A fitted model's guesses for materials that may not exist

We ran ML-r2SCAN+rVV10 with HSE06 band edges on Nb2Se3(10-1) on top of SiC(110) (F-43m) (remark: this method failed a lab check) and found that its n-type Schottky barrier height is 0.65 eV.
When ZrWFe (#74) is calculated with ML-r²SCAN, the bulk modulus K is 172 GPa.
We ran an ML model of a dielectric-dependent hybrid + spin-orbit coupling on the β-In0.25Al0.75GaO3/β-Al0.5In0.25Ga1.25O3 heterojunction, coherently strained to (001)-oriented β-AlGaO3 (remark: this method failed a lab check) and found that its conduction-band offset (β-Al0.5In0.25Ga1.25O3 minus β-Al0.75In0.25GaO3) is -0.26 eV.
When amorphous Ta0.7Nd0.3O2.2 in contact with GaN is calculated with ML-r2SCAN with hybrid band edges (remark: a learned potential made the glass; this method failed a lab check; 4f levels left out), the electron injection barrier is 1.57 eV.
We ran ML-r²SCAN on amorphous SiO2/HfO2 with an oxide layer of 50% Ge and 50% Nb, at 10.9×10¹⁴ cations/cm² (remark: a learned potential made the glass; this method failed a lab check; the HfO2 is largely crystalline) and found that its Vt shift is -0.155 V.
When Cs2SrZn2S4 (#8) is calculated with ML-r²SCAN, the electronic dielectric permittivity εel (r2SCAN meta-GGA) is 4.24.
When the (11-22) surface of V4ZnAsN2 (P-6m2) is calculated with ML-r²SCAN, the surface energy per unit area is 1.54 J/m^2.
We ran ML-r²SCAN on Pd4Si2Zn (#12) and found that its shear modulus G is 43.5 GPa.